Estimated by a model fitted to DFT

* 4H-SiC, Ag_C-Sc_C pair: surrogate HSE06 charge-conserving binding energy for Ag_C(0) + Sc_C(0) → Ag_C–Sc_C(0) 1.73 eV
* rhombohedral perovskite LaAlO3, complex of Ag substituting for Al and Fe on the La sublattice at nearest-neighbour separation: ML-predicted HSE06 binding energy (positive if they attract) (Ag_Al(0) + Fe_La(+1) → Ag_Al–Fe_La(+1)) 0.8 eV
* Hf0.5Zr0.5O2 in hafnia's polar orthorhombic form, with Hf and Zr in alternate (001) planes, Si occupying one Zr site paired with Na at an interstitial site at nearest-neighbour distance: surrogate HSE06 binding energy (positive if they attract) (between neutral defects) 1.17 eV
* wurtzite GaN, complex of an As atom occupying a Ga site and I replacing a N atom: ML-estimated HSE06 pair binding energy for a Fermi level at the valence band's top -1.75 eV
* corundum (Al2O3), Fe on Al's site next to La on Al's site: estimated HSE06 binding energy of the +1 complex 0.58 eV
* zinc-blende ZnS, C replacing a S atom next to Zr on the Zn site: ML-predicted HSE06 binding energy with the Fermi level at mid-gap 2.51 eV
* beta-Ga2O3 (C2/m), Sn_Ga-Cu_i pair: ML-predicted HSE06 charge-neutral pair binding energy 0.84 eV
* monoclinic HfO2, Se on O's site next to Y on Hf's site: ML-HSE06 binding energy of the neutral pair 1.63 eV
* alpha-CaF2, interstitial F and the Zr-on-Ca substitution side by side: ML-HSE06 defect-pair binding energy for Zr_Ca(+2) + F_i(0) → Zr_Ca–F_i(+2) 0.1 eV
* cuprite Cu2O, lanthanum at a copper site paired with substitutional niobium on the copper sublattice: ML-HSE06 complex binding energy with E_F at mid-gap -0.2 eV
* wurtzite AlN, nearest-neighbor pair of interstitial C and O replacing a N atom: estimated HSE06 fixed-charge binding energy (q = -1) 2.5 eV
* C (Fd-3m), pair made of Be at a substitutional site and vanadium in an interstitial position: estimated HSE06 hybrid DFT complex binding energy for (Be_C–vanadium_i)^{••} from Be_C^{×} + vanadium_i^{••} (positive if bound) 4.41 eV
* Ge-I, nearest-neighbor pair of a V_Ge vacancy and Li in place of one Ge atom: ML-estimated HSE06 binding energy associated with Li_Ge(-1) + v_Ge(0) + h⁺ → Li_Ge–v_Ge(0) 2.03 eV
* monoclinic ZrO2, Nb on Zr's site next to Ti on Zr's site: ML-estimated HSE06 binding energy evaluated at the host's own trapped hole's level -0.13 eV
* bixbyite Y2O3, Mo_Y-Ti_Y pair: ML-estimated HSE06 binding energy associated with Mo_Y(+3) + Ti_Y(+1) → Mo_Y–Ti_Y(+4) -0.21 eV
* quartz (SiO2) (P3221), complex of Se on the O sublattice and C at an interstitial site at nearest-neighbour separation: ML-predicted HSE06 E_B (neutral) 1.06 eV
* bulk 2H-WSe2, Fe-on-W substitution in the first coordination shell of O substituting for Se: surrogate HSE06 binding energy (attraction positive) for Fe_W(0) + O_Se(0) → Fe_W–O_Se(0) 0.11 eV
* rutile (TiO2), vacant titanium site beside zirconium substituting for titanium: ML-HSE06 Fermi-level-dependent binding energy at mid-gap -0.05 eV
* bixbyite Sc2O3, Cl_O-C_i complex: ML-estimated HSE06 binding energy associated with Cl_O(+1) + C_i(+1) → Cl_O–C_i(+2) -0.16 eV
* zinc-blende GaAs (F-43m), Re occupying one Ga site with the O interstitial as its nearest neighbour: estimated HSE06 binding energy (positive if they attract) (Re_Ga(0) + O_i(0) → Re_Ga–O_i(0)) 0.34 eV
* rock-salt MgO, Cu at a site normally held by Mg directly beside S at a site normally held by O: estimated HSE06 pair binding energy at total charge -1 0.88 eV
* zinc-blende InP, interstitial Cl next to interstitial Cr: estimated HSE06 charge-neutral pair binding energy 1.1 eV
* wurtzite ZnO, nearest-neighbour configuration of Ag substituting for Zn and the Fe interstitial: estimated HSE06 binding energy (attraction positive) for Ag_Zn(0) + Fe_i(+2) → Ag_Zn–Fe_i(+2) 1.3 eV
* diamond cubic Si (Fd-3m), interstitial copper atom neighboring an interstitial vanadium atom: estimated hybrid DFT (HSE06) binding energy (positive if they attract) (Cu_i(0) + vanadium_i(0) → Cu_i–vanadium_i(0)) 0.93 eV